Mg2CrV2O8 in C2/c by ML-r2SCAN => largest site-resolved magnetic moment 2.50 μB
Zr3PdMn2IrCu2 in Pm by ML-r2SCAN => cohesive energy per atom with spin-orbit coupling (SOC) 5.04 eV atom⁻¹
TiOF2 in C2221 by ML-r2SCAN+rVV10 => bulk-to-shear modulus ratio 1.37
Y3MoN3 in Cmcm by ML-r2SCAN => stiffness coefficient c12 87 GPa
MgPd6P4 in P-6m2 by ML-r2SCAN => interband contribution to ε_2 at 1.25 eV 28.0
Sm2Te3 in C2/c by ML-r2SCAN shifted to the HSE06 gap with spin–orbit coupling => refractive index n (λ = 589 nm) 3.85
CaV8 in I4/mmm by ML-r2SCAN => smallest eigenvalue of the unscreened plasma frequency tensor 1.90 eV
cubic CdS (110) on a Bi2GeO5 (110) substrate by ML-r2SCAN+rVV10 => dipole-induced potential shift at the interface 1.43 eV
AgInTeSe in Cc by ML-r2SCAN => r2SCAN gap without SOC 0.47 eV
Ba4AsTe3 in Pm-3m by ML-r2SCAN+rVV10 => stiffness coefficient c11 76 GPa
Cs2RbAlAs2 in Ibam by ML-r2SCAN+rVV10 => net magnetization 0.000 μB per atom
Pt2RuGa4 in R-3m by ML-r2SCAN => reflectivity for light of wavelength 450 nm 49.5 %